Surrogate-model predictions

[ML-estimated r²SCAN+rVV10] cubic ZrN(100)/tetragonal Cu2HgSiTe4(001) stack (remark: this method failed a lab check: work of separation): W_sep = 1.12 J m-2
[ML-estimated r²SCAN+rVV10] orthorhombic ScGe2(021)/rhombohedral RbLaSe2(0001) stack (remark: this method failed a lab check: work of separation): W_sep = 0.32 J m-2
[ML-estimated r²SCAN+rVV10] cubic LaS(100)/rock-salt LiH(100) stack (remark: this method failed a lab check: work of separation): W_sep = 0.34 J m-2
[ML-estimated r²SCAN+rVV10] monoclinic NbSb2(10-1)/hexagonal WN(10-10) stack: W_sep = 0.63 J m-2
[ML-estimated r²SCAN+rVV10] chalcopyrite MgGeP2(100)/orthorhombic SrCO3(001) stack: W_sep = 0.24 J m-2
[ML-estimated r²SCAN+rVV10] cubic TlBr(110)/perovskite GdScO3(001) stack: W_sep = 0.96 J m-2
[ML-estimated r²SCAN+rVV10] hexagonal WN(0001)/MAX-phase Zr2InN(0001) stack: W_sep = 5.82 J m-2
[ML-estimated r²SCAN+rVV10] orthorhombic NbB(001)/hexagonal Hf3Al3C5(0001) stack: W_sep = 3.2 J m-2